Estimates from a network trained on simulations (not calculations).

Task: estimate the ML model of the study of a defect (r²SCAN+rVV10, against HSE06's band edges, with one trapped carrier's self-interaction removed) result for Pb on Bi's site in Bi2MgS4 (C2/m) (remark: further charges may be stable).
Answer: ΔH_f of the defect at E_F = E_VBM + E_g/2 in its most favorable growth limit 0.17 eV

Q: What does ML-r²SCAN with HSE06 band edges give for a C substitutional on P (C_{P}) in palladium phosphide (PdP2) (C2/c, monoclinic) (in the growth that favours it most) (remark: further charges may be stable)?
A: The formation energy with the Fermi level at midgap is 2.59 eV.